Neural-network predictions (not simulated directly).

Formula  Functional  Valence offset (film less substrate) [eV]
R-3m CuGaO2(01-12) on I-42d CuBSe2(110)  ML-r²SCAN+rVV10 with HSE06 band edges  -0.63